Estimated by a model fitted to DFT

* Pt (110) covered by NbIr3 (111): estimated r2SCAN+rVV10 work of separation 4.66 J/m²
* Pm-3m LuPd(100) on Cmcm ZrSi2(001): estimated r2SCAN+rVV10 work of separation 3.01 J/m²
* SrMg2N2 (10-11) covered by MgCu2 (100): estimated r2SCAN+rVV10 (remark: this method failed a lab check: work of separation) work of separation 1.34 J/m²
* RbLuSe2 (10-14) covered by LiPd (10-10): estimated r2SCAN+rVV10 (remark: this method failed a lab check: work of separation) work of separation 1.2 J/m²
* Pnma ZrPtGe(001) on P3121 BiPO4(0001): estimated r2SCAN+rVV10 (remark: this method failed a lab check: work of separation) work of separation 1.5 J/m²
* P-6m2 ZrTe(10-10) on P63/mmc Zr2InN(0001): estimated r2SCAN+rVV10 work of separation 2.07 J/m²
* P4/ncc Sr3SiO5(101) on I-4 BPO4(100): estimated r2SCAN+rVV10 work of separation 1.44 J/m²
* LaAsTe (001) covered by InTaO4 (010): estimated r2SCAN+rVV10 work of separation 1.02 J/m²
* Ti4O5 (001) covered by WN (10-10): estimated r2SCAN+rVV10 work of separation 2.95 J/m²
* Pm-3m LuMg(100) on P-1 HfZrO4(001) [baddeleyite (001)]: estimated r2SCAN+rVV10 (remark: this method failed a lab check: work of separation) work of separation 3.52 J/m²
* As2Te3 (001) covered by Gd2BiO2 (001): estimated r2SCAN+rVV10 (remark: this method failed a lab check: work of separation) work of separation 2.21 J/m²
* Be(0001) on CdF2(111) (fluorite structure): estimated r2SCAN+rVV10 (remark: this method failed a lab check: a work of adhesion's change between two substrates) work of separation 0.8 J/m²
* Fe4N (111) covered by HoRh (111): estimated r2SCAN+rVV10 work of separation 3.6 J/m²
* WSi2 (101) covered by CaTi2O4 (010): estimated r2SCAN+rVV10 work of separation 2.12 J/m²
* Cmcm FeAl6(001) on Fm-3m Co(100): estimated r2SCAN+rVV10 work of separation 4.45 J/m²
* AlTi4N3 (0001) covered by Au (110): estimated r2SCAN+rVV10 work of separation 4.21 J/m²
* P63/mmc V2AlC(0001) on Fm-3m K2S(111): estimated r2SCAN+rVV10 (remark: this method failed a lab check: work of separation) work of separation 0.52 J/m²
* CaF2 (110) covered by Li2S (111): estimated r2SCAN+rVV10 work of separation 0.65 J/m²
* Cu2GeTe3 (121) covered by Hf (10-11): estimated r2SCAN+rVV10 work of separation 2.86 J/m²
* CuInS2 (110) covered by Rb2S (110): estimated r2SCAN+rVV10 work of separation 0.88 J/m²
* hexagonal NbN (10-10) covered by Ru (0001): estimated r2SCAN+rVV10 work of separation 2.92 J/m²
* La (111) deposited on calcium hexaboride-structured YB6 (111): estimated r2SCAN+rVV10 (remark: this method has passed no lab check, and failed one on pairs that react) work of separation 2.06 J/m²
* MgS (100) covered by V (100): estimated r2SCAN+rVV10 (remark: this method failed a lab check: work of separation) work of separation 1.46 J/m²
* P63/mmc Al5C3N(0001) on Pnma LaInO3(100): estimated r2SCAN+rVV10 work of separation 1.35 J/m²
* Sc2Si2O7 (110) covered by ScRh3 (100): estimated r2SCAN+rVV10 (remark: this method failed a lab check: work of separation) work of separation 1.46 J/m²
* YZn (100) covered by NbGa3 (001): estimated r2SCAN+rVV10 work of separation 2.81 J/m²
* Cu3Au (111) covered by NdMg2 (111): estimated r2SCAN+rVV10 work of separation 2.42 J/m²
* Ta2Si (101) covered by TiB2 (10-12): estimated r2SCAN+rVV10 work of separation 4.24 J/m²
* SrMnO3 (110) covered by W2C (010): estimated r2SCAN+rVV10 (remark: this method failed a lab check: work of separation) work of separation 3.12 J/m²
* Pm-3m ScPt3(110) on P63/mcm Zr5Al3C(10-10): estimated r2SCAN+rVV10 work of separation 4.77 J/m²
* Ni3S2 (10-11) covered by HfSiS (001): estimated r2SCAN+rVV10 work of separation 0.7 J/m²
* V3B2 (201) covered by CoAl (100): estimated r2SCAN+rVV10 work of separation 5.79 J/m²